A fitted model's guesses for real and hypothetical materials (not calculations).

Nb₂Rh₃Pt₄ [C2/m, no. 12] / ML-r2SCAN / avg. Im ε_inter for λ from 800 to 2500 nm 62.8
CoNiGe [Pnma] / ML-r2SCAN / avg. Im ε_inter for λ from 800 to 2500 nm 38.6
Ta5Ge3 [C2/c] / ML-r2SCAN / avg. Im ε_inter for λ from 800 to 2500 nm 40.8
Ca₂AuCo₇ [Cm, no. 8] / ML-r2SCAN / avg. Im ε_inter for λ from 800 to 2500 nm 42.2
Gd5Sn3O [I4/mcm] / ML-r2SCAN / avg. Im ε_inter for λ from 800 to 2500 nm 17.3
Mg3TiAl8FeWAu4 [Immm] / ML-r2SCAN / avg. Im ε_inter for λ from 800 to 2500 nm 37.8
Sm₂ScZnN [P4/mmm, no. 123] / ML-r2SCAN / avg. Im ε_inter for λ from 800 to 2500 nm 20.3
Ag₂Au₆In [P3̄m1, no. 164] / ML-r2SCAN / avg. Im ε_inter for λ from 800 to 2500 nm 31.1
NiCoZnPt [Pmmm] / ML-r2SCAN / avg. Im ε_inter for λ from 800 to 2500 nm 41.1
MgPdAu₆ [Fm3̄m, no. 225] / ML-r2SCAN / avg. Im ε_inter for λ from 800 to 2500 nm 20.6
CaNiGa₂Al₂ [P3̄m1, no. 164] / ML-r2SCAN / avg. Im ε_inter for λ from 800 to 2500 nm 23.3
Cd₃Cu₂Pd₆Au₂ [I4̄m2, no. 119] / ML-r2SCAN / avg. Im ε_inter for λ from 800 to 2500 nm 29.5